Surrogate-model predictions

alpha-Al2O3 (space group R-3c), B on Al's site next to interstitial Li by ML-HSE06 -> binding energy with the Fermi level at the valence band's top -0.07 eV
wurtzite GaN, nearest-neighbour pair of the Ga monovacancy and an interstitial Cu atom by ML-predicted HSE06 -> binding energy in the neutral charge state 5.36 eV
quartz-type GeO2, nearest-neighbor pair of an extra, interstitial F atom and W in place of one Ge atom by estimated HSE06 -> defect-pair binding energy for W_Ge(0) + F_i(-1) → W_Ge–F_i(-1) 0.56 eV
wurtzite ZnO, Ag in place of one Zn atom next to a missing Zn atom by ML-HSE06 -> binding energy of the -1 complex 0.68 eV
beta-Ga2O3, Al on Ga's site next to As on O's site by ML-predicted HSE06 -> complex binding energy with E_F at the host's own trapped hole's level 0.14 eV
beta-SiC, N_C-P_C complex by ML-predicted HSE06 -> equilibrium binding energy at mid-gap -0.44 eV
monoclinic HfO2 (space group P21/c), interstitial hydrogen paired with an extra, interstitial manganese atom by ML-estimated HSE06 -> association energy for H_i(-1) + Mn_i(-1) → H_i–Mn_i(-2) 0.1 eV
bulk hexagonal BN, O_N-Li_i pair by ML-HSE06 -> binding energy of the pair in charge state +2 -2.05 eV
InGaZnO4 (space group P2/m), complex of a Sr atom occupying a Zn site and a K_i interstitial, an ordered alloy by estimated HSE06 -> complex binding energy for total charge +1 0.12 eV
monoclinic ZrO2, I substituting for O paired with an interstitial N atom at nearest-neighbour distance by ML-HSE06 -> binding energy associated with I_O(+3) + N_i(+3) → I_O–N_i(+6) -0.71 eV
diamond cubic Si, nearest-neighbor pair of a N_i interstitial and Al replacing a Si atom by surrogate HSE06 -> binding energy (positive if they attract) (Al_Si(-1) + N_i(+1) → Al_Si–N_i(0)) 1.15 eV
hexagonal La2O3, nearest-neighbor pair of F in place of one O atom and Ca at a La site by surrogate HSE06 -> neutral complex dissociation energy 4.69 eV
α-quartz SiO2, nearest-neighbor pair of a F interstitial and Ba substituting for Si by ML-predicted HSE06 -> binding energy (positive if they attract) (between neutral defects) 2.43 eV
beta-trisilicon tetranitride, complex formed by a tin-on-silicon substitution and the vanadium interstitial by estimated HSE06 -> binding energy of the complex (positive if bound) for (Sn_Si-vanadium_i)^-2 formed from Sn_Si^-2 + vanadium_i^0 1.06 eV
diamond, Si on C's site next to Sn on C's site by ML-estimated HSE06 -> binding energy of the pair in charge state 0 -3.18 eV
zinc-blende GaAs, Mo_Ga-C_i pair by estimated HSE06 -> binding energy (positive if they attract) (Fermi level at mid-gap) 0.9 eV
HfZrO4 (space group Pc), In occupying one Hf site with substitutional Zn on the Zr site as its nearest neighbour, an ordered alloy by ML-predicted HSE06 -> binding energy of the pair in charge state 0 0.77 eV
zircon-type HfSiO4, nearest-neighbor pair of a Re atom occupying a Si site and As substituting for O by ML-estimated HSE06 -> binding energy (positive if they attract) (As_O(-1) + Re_Si(-3) → As_O–Re_Si(-4)) -0.08 eV
wurtzite AlN, substitutional Al on the N site in the first coordination shell of the Si-on-N substitution by surrogate HSE06 -> fixed-charge binding energy (q = 0) 2.12 eV
bixbyite Y2O3, nearest-neighbour configuration of Ti substituting for Y and an interstitial Li atom by ML-HSE06 -> binding energy of the complex formed via Ti_Y(-1) + Li_i(0) → Ti_Y–Li_i(-1) 0.52 eV
cubic Sc2O3 (space group Ia-3), W at a site normally held by Sc next to an interstitial Be atom by surrogate HSE06 -> fixed-charge binding energy (q = -3) 1.59 eV
SiGe, ordered as zinc blende (the real alloy is random), single Ge vacancy with substitutional Be on the Ge site as its nearest neighbour by surrogate HSE06 -> binding energy (positive if they attract) (Fermi level at mid-gap) 0.31 eV